Surrogate-model predictions

surrogate r²SCAN+rVV10 gives Pm$\bar{3}$m PrB$_{6}$(111) on top of Pn$\bar{3}$m Cu$_{2}$O(111) (remark: this method failed a lab check: work of separation) a work of separation of 1.97 J/m².
surrogate r²SCAN+rVV10 predicts that P$\bar{4}$m2 InGaAs$_{2}$(100) [zincblende (110)] on top of Fm$\bar{3}$m KBr(110) has a work of separation of 0.26 J/m².
surrogate r²SCAN+rVV10 gives P6/mmm YCo$_{5}$(10$\bar{1}$0) on top of P$\bar{6}$m2 WC(10$\bar{1}$0) a work of separation of 4.18 J/m².
surrogate r²SCAN+rVV10 gives Fm$\bar{3}$m Au(100) on top of P6$_{3}$/mmc CrSb(10$\bar{1}$0) a work of separation of 1.91 J/m².